These calculated values have been blurred a little, so none is exact

- wurtzite GaN in No. 186, magnesium-on-gallium substitution adjacent to a boron-on-gallium substitution: approximate hybrid DFT (HSE06) binding energy (positive if they attract) (B_Ga(0) + Mg_Ga(-1) → B_Ga–Mg_Ga(-1)) 0.25 eV
- monoclinic HfO<sub>2</sub>, strontium-on-hafnium substitution adjacent to a lutetium-on-hafnium substitution: approximate hybrid DFT (HSE06) (remark: the host may rearrange around Lu_Hf–Sr_Hf(0); the host may rearrange around Sr_Hf(0)) binding energy (positive if they attract) (between neutral defects) 0.51 eV